## amorphous Si64Y20B16 oxynitride with 47% N
ML-r2SCAN+rVV10 results
remark: a learned potential made the glass
formation energy per atom: -2.15 eV per atom